# Approximate values from a learned model for real and hypothetical materials

| formula | space group | theory | imaginary part of the interband dielectric function at 3 eV |
|---|---|---|---|
| In2Ag2Ca2Y | #147 | ML-r²SCAN | 8.0 |